Estimates, from a fitted model

For each compound: ML-estimated work function φ [electron-volts]; ML-estimated heat of formation [eV per atom]
FeZn0.75Mn1.15O4 (No. 227) is 5.29 -1.88
Te0.4S0.6 is 5.00 -0.01
Nb3Sb2O5 is 4.41 -2.04
H6I3NOSn is 4.71 -0.56
NdLa3Se6 is 4.25 -2.22
BiSeCl is 5.16 -0.67
CH6I3NSi is 4.74 -0.37
MnPdO2 is 4.82 -1.43